Learned estimates of DFT results for materials that may not exist (not calculations):

When MnB3Sb2O10 (P212121) is calculated with ML-DFT (r2SCAN), the shear modulus μ is 39.4 GPa.

We ran ML-r²SCAN+rVV10 on a Ta (110) coating on SnO (001) (remark: this method failed a lab check) and found that its W_sep is 1.67 J m-2.

When SnRaAs2 (I-42d) (temperature: 300) is calculated with ML-r²SCAN+rVV10, the κL (avg., isotopically pure, 300 K, r2SCAN-BTE) is 0.77 W/mK.

We ran ML-r²SCAN+rVV10 with HSE06 band edges on NbRh3 (111) on top of Ba2HfS4 (001) (remark: this method failed a lab check) and found that its n-type SBH is -0.77 eV.

We ran ML-r²SCAN+rVV10 on cubic HfO2 (110) on top of TaB (010) (remark: this method failed a lab check) and found that its W_sep is 3.03 J m-2.

When Ga2RuY (P21/m) is calculated with ML-DFT (r2SCAN), the Drude plasma energy ħΩ_p is 3.45 eV.

We ran ML-r²SCAN+rVV10 on Bi2CO (R-3m) and found that its shear modulus μ is 38.9 GPa.

We ran ML-r²SCAN+U on MnCu3O4F5 (P321) and found that its effective mass (holes) is 9.3 mₑ.

We ran ML-DFT (r2SCAN) on Zn5La2P (Cmcm) and found that its predicted band gap Eg is 0.00 eV.

We ran ML-r²SCAN+rVV10 on glassy Si4CN5 (mass density 3.355 g cm⁻³) (remark: a learned potential made the glass) and found that its elastic modulus (E) is 333 GPa.

We ran ML-DFT (r2SCAN) on a-SiO2/(Al,Pa)Ox/a-HfO2 (Al:Pa = 50:50 in the interlayer) (remark: a learned potential made the glass; this method failed a lab check; the HfO2 is largely crystalline) and found that its threshold voltage shift is -0.006 V.

When PtSn (10-10) on top of hexagonal CuAlO2 (10-10), lattice match 2 is calculated with ML-r²SCAN+rVV10 with HSE06 band edges (remark: this method failed a lab check), the n-type SBH is 1.42 eV.

When Am3GdO6 (Pnma) is calculated with ML-DFT (r2SCAN), the effective mass (holes) is 6.7 mₑ.

When an Ag-on-Al substitution (Ag(Al)) in LaSiAlO5 (P31) is calculated with ML-r²SCAN with HSE06 band edges (remark: further charges may be stable), the (0/−) CTL above the VBM is 2.36 eV.

We ran ML-r²SCAN with hybrid band edges on a film of a-ZrO1.45N0.36 on InAlAs2 (remark: a learned potential made the glass; this method failed a lab check) and found that its electron tunneling barrier is 0.92 eV.

We ran ML-DFT (r2SCAN) on CoMo2S4 (C2/c) (at 300 K) and found that its phonon thermal conductivity of the isotopically pure crystal is 6.9 W/mK.